defect chalcopyrite zinc aluminum telluride was studied in ML-r2SCAN+rVV10 and r2SCAN, where its largest clamped film e31f equals 0.071 C/m².
C4H5CoN2S3 (P21/c) was studied in ML-r2SCAN+rVV10, where its distance to the next conduction band equals 0.00 eV.
Within ML-r2SCAN+U, Ca6Zn2Hg4O3F18 (P-31c) is found to have a mean sound speed of 2.35 km/s.
CaSnAs2 (I-42d) was studied in ML-r2SCAN+rVV10 shifted to the HSE06 gap, where its refractive index at 589 nm (along c) equals 3.64.
Within ML-r2SCAN, YP4 (P21/c) is found to have a volume of 20.7 Å³ per atom.
IrZr2Se6 (P-1) was studied in ML-r2SCAN+rVV10, where its states at Fermi level equals 0.224 per eV per atom.
RbHfV3S8 (R-3m) was studied in ML-r2SCAN+rVV10, where its resistivity times mean free path along best axis equals 49.6 ×10⁻¹⁶ Ω m².
SrYAgTe2S (Cmcm) was studied in ML-r2SCAN+rVV10 shifted to the HSE06 gap, where its birefringence at 589 nm equals 0.120.